Rough figures, taken from calculations and perturbed at random.

Entry for V_In–Si_Ga in InGaZnO4 (P2/m, #10, ordered alloy structure) (remark: Si_Ga–v_In(0) can rearrange into a lower defect; Si_Ga–v_In can rearrange into a lower defect; the host may rearrange around v_In(0)): approximate HSE pair binding energy for neutral defects (energy released on pairing) = about 2.62 eV.
For the unrelaxed W_ad of a largely disordered AlBa electrode on a-ZrO2, with 4.5 interfacial O atoms per nm² (remark: a learned potential made the glass), approximate r²SCAN yields about 3.43 J m⁻².
Checked the approximate r²SCAN highest transition-state energy among solute hops for diffusion of the Sn_Ga-V_Ga complex in GaP (F-43m, #216, zinc-blende, 2- charge state) and got about 1.91 eV.
In this work, the vacancy formation energy for diffusion of the Au_Ir-V_Ir complex in Ir (Fm-3m, #225, fcc) at the approximate r²SCAN level is 1.2 eV.
As for O_C–O_C in 3C-SiC (F-43m, #216), the metastable (4+/3+) defect level below the bottom of the conduction band with approximate HSE comes out at 1.11 eV.
In this work, the valence band offset ΔE_v (positive if lower in SnS) for 1L-SnS/1L-GeS (remark: this method failed a lab check: barrier for holes) at the approximate r2SCAN+rVV10 with HSE06 band edges level is 0.01 eV.
